| compound | space group | functional | G [GPa] |
|---|---|---|---|
| Ag2O5RuSc | Cm | ML-r2SCAN meta-GGA | 32 |
| Ca2MgNP | P21/m | ML-r2SCAN+rVV10 | 46 |
| Co6MgSi4 | P-6m2 | ML-r2SCAN meta-GGA | 95 |
| As3Cu3La4P3Pt3 | I4/mmm | ML-r2SCAN meta-GGA | 52 |
| Ba8PdPt4 | Cm | ML-r2SCAN meta-GGA | 10 |
| Co2MnN3 | R3m | ML-DFT (PBEsol) | 83 |
| Ca4Sr5B6N12 | P-43m | ML-r2SCAN meta-GGA | 30 |
| Cu5Pd6Sb | Cmmm | ML-r2SCAN meta-GGA | 50 |
| AsCaGaO | P63mc | ML-r2SCAN meta-GGA | 42 |
| AcFTe | P63/mmc | ML-r2SCAN meta-GGA | 36 |
| Ba9Hg3O2 | P4/mmm | ML-r2SCAN+rVV10 | 11 |
| AlBaGaLi2N2O2 | P2/m | ML-r2SCAN meta-GGA | 69 |
| Mn2AgBe3 | P4/mmm | ML-r2SCAN meta-GGA | 72 |
| CoGaMnNi | P-43m | ML-r2SCAN meta-GGA | 91 |
| Fe8MnRh3 | Pmmm | ML-r2SCAN meta-GGA | 85 |
| AgCNd2Ni | P4/mmm | ML-r2SCAN meta-GGA | 40 |